Estimates from a network trained on simulations for known or invented materials:

ML-r2SCAN+rVV10 with HSE06 band edges gives LaMg2(111)/NbFeSb(110) (remark: this method failed a lab check) an n-SBH of 0.54 eV.
ML-r2SCAN+rVV10 with HSE06 band edges gives Ti5Si3(10-10)/ZnO(11-20) (remark: this method failed a lab check) an n-SBH of -0.12 eV.
ML-r2SCAN+rVV10 with HSE06 band edges gives MnPt(001)/BaO(100) (remark: this method failed a lab check) an n-SBH of 0.38 eV.
ML-r2SCAN+rVV10 with HSE06 band edges predicts that ScAl3(110)/perovskite CaSnO3(010) (remark: this method failed a lab check) has an n-SBH of 0.41 eV.
ML-r2SCAN+rVV10 with HSE06 band edges predicts that YMg(110)/ZnSnF6(01-12) (remark: this method failed a lab check) has an n-SBH of 0.07 eV.
ML-r2SCAN+rVV10 with HSE06 band edges gives LuPd(110)/rhombohedral Ga2O3(0001) (remark: this method failed a lab check) an n-SBH of 0.37 eV.
ML-r2SCAN+rVV10 with HSE06 band edges gives Ta2B(101)/Mg2NF(001), coincidence cell 4 (remark: this method failed a lab check) an n-SBH of 0.90 eV.
ML-r2SCAN+rVV10 with HSE06 band edges gives hexagonal C(0001)/AgGaS2(101) (remark: this method failed a lab check) an n-SBH of 0.61 eV.
ML-r2SCAN+rVV10 with HSE06 band edges predicts that Au(111)/MgGeN2(010), coincidence cell 3 (remark: this method failed a lab check) has an n-SBH of 2.08 eV.
ML-r2SCAN+rVV10 with HSE06 band edges predicts that Au(111)/AlO2H(100) (remark: this method failed a lab check) has an n-SBH of 4.38 eV.
ML-r2SCAN+rVV10 with HSE06 band edges gives Hf(10-10)/Bi2Te2Se(0001) (remark: this method failed a lab check) an n-SBH of -0.56 eV.
ML-r2SCAN+rVV10 with HSE06 band edges gives Al(111)/CdO(100) (remark: this method failed a lab check) an n-SBH of -1.03 eV.
ML-r2SCAN+rVV10 with HSE06 band edges predicts that Co2FeAl(100)/hexagonal CdSe(10-10) (remark: this method failed a lab check) has an n-SBH of -0.01 eV.
ML-r2SCAN+rVV10 with HSE06 band edges gives Rh(111)/SrZnF4(101) (remark: this method failed a lab check) an n-SBH of 3.08 eV.
ML-r2SCAN+rVV10 with HSE06 band edges gives Fm-3m Cu(111) on Cc Cu2SiS3(010) (remark: this method failed a lab check) an n-SBH of 1.45 eV.
ML-r2SCAN+rVV10 with HSE06 band edges predicts that VN(100)/ferroelectric orthorhombic HfO2(100) (remark: this method failed a lab check) has an n-SBH of 1.93 eV.
ML-r2SCAN+rVV10 with HSE06 band edges gives Fm-3m Pt(100) on I41/a CaZnF4(001) (remark: this method failed a lab check) an n-SBH of 2.76 eV.
ML-r2SCAN+rVV10 with HSE06 band edges gives P63/mmc Mg(0001) on C2/c YNbO4(010) (remark: this method failed a lab check) an n-SBH of 0.38 eV.
ML-r2SCAN+rVV10 with HSE06 band edges predicts that FeCo(110)/BaSe3(001) (remark: this method failed a lab check) has an n-SBH of 0.79 eV.
ML-r2SCAN+rVV10 with HSE06 band edges gives monoclinic MoO2(010)/ScGaSb(110) [F-43m] (remark: this method failed a lab check) an n-SBH of 0.62 eV.
ML-r2SCAN+rVV10 with HSE06 band edges predicts that Au(100)/CsAu(110) (remark: this method failed a lab check) has an n-SBH of 0.23 eV.
ML-r2SCAN+rVV10 with HSE06 band edges predicts that YPt3(110)/Bi12SiO20(110) (remark: this method failed a lab check) has an n-SBH of 1.22 eV.
ML-r2SCAN+rVV10 with HSE06 band edges predicts that NbB2(10-11)/SnSe(100) [Pnma] (remark: this method failed a lab check) has an n-SBH of 0.17 eV.
ML-r2SCAN+rVV10 with HSE06 band edges predicts that HoMg(110)/SrTiO3(100), coincidence cell 2 (remark: this method failed a lab check; 4f levels left out) has an n-SBH of 0.08 eV.